Q: What does ML-HSE06 with spin–orbit coupling give for the interface of AlGaSb (Al fraction 0.9375) with AlAsSb (Sb fraction 0.6875) (substrate: InAs(001)) (remark: this method failed a lab check)?
A: The VBO (Al$_{0.9375}$Ga$_{0.0625}$Sb − AlAs$_{0.3125}$Sb$_{0.6875}$) is 0.2 eV.

Q: What does ML-DFT (r2SCAN) give for the $\mathrm{V_{Sn}}^{0}$ defect in Rh$_{2}$ZrSn (space group Pmmn) (Sn-rich)?
A: The E$_{f}$ is 2.8 eV.